According to ML-r2SCAN with HSE06's shift, glassy Si₂₄B₁₂.₉O₅₄.₂N₈.₈ (remark: a learned potential made the glass; this method failed a lab check) has a refractive index at 633 nm of 1.524.
According to ML-r2SCAN+rVV10, Ni (001)/NiSi (011) (MnP structure) (remark: this method failed a lab check) has a contact angle (CA) of 68 °.
According to ML-DFT (r2SCAN), Mn2IrPt [P4/mmm] has a reflectance (λ = 650 nm) of 60.2 %.
According to ML-DFT (r2SCAN), mercurous fluoride [I4/mmm] has a r2SCAN-calculated gap in the absence of spin-orbit effects of 1.99 eV.